Calculated results with some random noise added

1. 4H-SiC, Ga_Si-C_i complex: approximate HSE06 Fermi-level-dependent binding energy at the valence band's top 1.4 eV
2. monoclinic HfO2 (P21/c), Si at a site normally held by Hf immediately neighbouring substitutional Nb on the Hf site: approximate HSE06 binding energy for E_F pinned at the host's own trapped hole's level -0.04 eV
3. SiGe, ordered as zinc blende (the real alloy is random), F_i defect and an empty Si lattice site side by side: approximate HSE06 (remark: v_Si–F_i(-2) can rearrange into a lower defect; F_i can rearrange into a lower defect) binding energy for E_F pinned at the conduction band's bottom 0.62 eV
4. silicon, Sn on Si's site next to interstitial Fe: approximate HSE06 fixed-charge binding energy (q = +1) 0.12 eV
5. monoclinic ZrO2, Ca at a site normally held by Zr as a nearest neighbour of the La-on-Zr substitution: approximate HSE06 binding energy (positive if they attract) (Fermi level at mid-gap) 0.13 eV
6. cubic Y2O3 (Ia-3), Si on Y's site next to a vacancy of O: approximate HSE06 binding energy (positive if they attract) (Si_Y(+1) + v_O(+1) → Si_Y–v_O(+2)) 0.8 eV
7. α-Al2O3 (R-3c), Hf at a site normally held by Al immediately neighbouring Si at a site normally held by Al: approximate HSE06 defect-pair binding energy for Hf_Al(-1) + Si_Al(-1) → Hf_Al–Si_Al(-2) 1.93 eV
8. β-Ga2O3, Be at a site normally held by Ga paired with one Be atom in place of a host Ga atom at nearest-neighbour distance: approximate HSE06 reaction energy gain for Be_Ga(0) + Be_Ga(0) → Be_Ga–Be_Ga(0) 0.59 eV